Properties predicted by machine learning for real and hypothetical materials (not simulated directly)

Within ML-r²SCAN, the (10-1) surface of Nd2FeIrO6 (P21/c) (remark: 4f levels left out) is found to have an IP of 4.29 eV.
Within ML-r²SCAN, the (112) surface of PbLa2S4 (I-42d) is found to have an IP of 5.25 eV.
Within ML-r²SCAN+rVV10, the (110) Ga3MgGeP5 surface (I-42d) is found to have an IP of 5.60 eV.
Within ML-r²SCAN+rVV10, the (100) VCaO3F surface (P21/c) is found to have an IP of 7.64 eV.
Within ML-r²SCAN, the (10-11) Bi2GeTe4 surface (R-3m) is found to have an IP of 5.12 eV.
Within ML-r²SCAN+rVV10, the (001) surface of La5C2Cl9 (P-1) is found to have an IP of 4.92 eV.
Within ML-r²SCAN, the (001) Cr2Si2O7 surface (C2/m) is found to have an IP of 6.43 eV.
Within ML-r²SCAN, the (100) Ta2Zr5N10 surface (C2/m) is found to have an IP of 4.92 eV.